# Values estimated by a neural network for known or invented materials (not calculations)

When a NaBr (100)/NiGe (001) stack is calculated with ML-r2SCAN+rVV10, the shortest nearest-neighbor distance across the interface is 2.77 Å. We ran ML-r2SCAN+rVV10 on a LaMg3 (110)/Si (110) stack, coincidence cell 2 and found that its shortest nearest-neighbor distance across the interface is 2.65 Å.